Estimates, from a fitted model

One useful number: Mg0.94Mn0.06O2H2 has an ML-estimated C_13 of 14.3 GPa.